Surrogate-model predictions

crystal & theory & remark & interfacial work of separation [J m-2] \\
\hline
InF₃(011̄2) (R3̄c)/Sm₂O₂S(0001) (P3̄m1) junction & estimated r2SCAN+rVV10 & - & 1.47 \\
BeTe(111)B (F4̄3m)/Na₂O(111) (Fm3̄m) junction & estimated r2SCAN+rVV10 & - & 1.15 \\
NbIr(100) (P4/mmm)/Ti₂AlN(0001) (P6₃/mmc) junction & estimated r2SCAN+rVV10 & - & 5.72 \\
Tl(0001)/β-gallia-type Ga₂O₃(010) interface & estimated r2SCAN+rVV10 & this method failed a lab check: a work of adhesion's change between two substrates & 0.92 \\
Im-3m Fe(100) on Imma Zn2SnO4(101) [spinel (111)] & estimated r2SCAN+rVV10 & this method failed a lab check: work of separation & 1.62 \\
Ta₄N₅(100) (I4/m)/AuSn(101̄1) (P6₃/mmc) junction & estimated r2SCAN+rVV10 & - & 1.98 \\
Sn(100) on Sb2O3(100) (valentinite structure) & estimated r2SCAN+rVV10 & this method failed a lab check: a work of adhesion's change between two substrates & 0.23 \\
Co(101̄1) (P6₃/mmc)/NaHoS₂(0001) (R3̄m) junction & estimated r2SCAN+rVV10 & this method failed a lab check: work of separation & 0.44 \\